This document contains no calculations or measurements, only machine-learned estimates of what each named method would give. Some random noise has been added.

The short answer is that the surrogate r2SCAN+rVV10 interfacial work of separation (both surfaces relaxed, impurity retained by the one that binds it more strongly) for the interface between Re(0001) and rock salt-type NbN(001) containing 6.2 S atoms per square nanometre (remark: this method has passed no lab check, and failed one on pairs that react) is about 0.9 J/m².
What does surrogate r2SCAN give for the work of separation (relaxed, with the impurity staying on whichever surface gives the lower energy) of the Al3Sc(111)/Al-ended V2AlC(0001) (211 MAX structure) interface after the addition of a sheet density of 9.6e14 N atoms per cm² (remark: not checked against measurements)? 1.77 J/m2.
The value we adopt for the surrogate r2SCAN separation energy per unit area (after relaxation, impurity kept on the side that minimizes the energy) of the interface between Ta(110) and YTaO4(010) (M′-fergusonite structure) containing C at a dose of 6.5e14 cm^-2 (remark: not checked against measurements) is 0.0 J/m².
For an overlayer of Na(110) on rock salt-type TaN(001) with S at an areal density of 13.0 nm^-2 at the buried interface (remark: this method has passed no lab check, and failed one on pairs that react), surrogate r2SCAN+rVV10 gives the film-substrate work of separation (including relaxation, with the impurity remaining on the surface where it is more stable) as 1.17 J/m².
Surrogate r2SCAN+rVV10 predicts the work of separation (relaxed separated slabs minus the joined interface, per unit area, with the impurity on its preferred side) for a film of Al3Sc(111) on WSi2(001) (molybdenum disilicide structure) with a sheet density of 4.9e14 C atoms per cm² at the interface (remark: this method has passed no lab check, and failed one on pairs that react) to be 2.79 J/m2.
We report the surrogate r2SCAN+rVV10 relaxed interfacial work of separation for the Ba(110)/Ni2Si(100) (Co2Si structure) interface after the addition of 4.8 N atoms per square nanometre (remark: this method has passed no lab check, and failed one on pairs that react) as 1.6 J/m2.
Within the surrogate r2SCAN approximation, the separation energy per unit area (after relaxation, impurity kept on the side that minimizes the energy) for Bi(0001) on Mo2N(100) (anti-anatase structure) with S impurities at 7.4e14 cm⁻² between them (remark: not checked against measurements) takes the value 0.17 J/m².
